{"formula": "triclinic Bi₆CdTiCsTe₆S₆", "sg": "P1̄", "case": "Naᵢ defect, defect formation energy minimized over growth conditions", "xc": "ML-r2SCAN with HSE06 band edges", "remark": "further charges may be stable", "defect formation energy at mid-gap [eV]": 0.64}
{"formula": "monoclinic SiSn₁₆SeS₃₂", "sg": "P2₁", "xc": "ML-r2SCAN+rVV10", "hole effective mass m_h* [mₑ]": 3.16}
{"formula": "DyCu7Al5", "sg": "Imm2", "xc": "ML-r²SCAN", "remark": "4f levels left out", "estimated E_gap [eV]": 0.00}
{"formula": "MnZnMo4Cl20", "sg": "P-1", "xc": "ML-r2SCAN+U+rVV10", "electron effective mass m* [mₑ]": 8.4}
{"formula": "triclinic H₉C₈N₃O₂", "sg": "P1", "xc": "ML-r²SCAN", "clamped-ion dielectric permittivity ε(∞)": 2.85}
{"formula": "glassy 26.6Ga₂O₃·17.3In₂O₃·34.5ZnO·21.6ZrO₂", "xc": "ML-r2SCAN+rVV10", "remark": "a learned potential made the glass", "per-atom formation energy [eV/atom]": -2.14}
{"formula": "triclinic Cd₂Cu₃O₅", "sg": "P1̄", "xc": "ML-r²SCAN", "ΔH_f [eV/atom]": -0.91}
{"formula": "tetragonal CoFe₄Mn(101)", "sg": "P4/mmm", "xc": "ML-r²SCAN", "E_vac − E_F [eV]": 3.91}